Estimated by a model fitted to DFT

| Formula | Space group | System | Method | Remark | Result |
|---|---|---|---|---|---|
| anatase TiO2 | I41/amd | complex of aluminum replacing a titanium atom and an In_Ti substitution | ML-HSE06 | shallow levels aren't counted | +1/0 level below the conduction band minimum 3 eV |
| wurtzite ZnO | - | nearest-neighbor pair of hafnium in place of one zinc atom and carbon substituting for oxygen | surrogate HSE06 | shallow levels aren't counted | ε(+1/0) measured down from the conduction band edge 0.03 eV |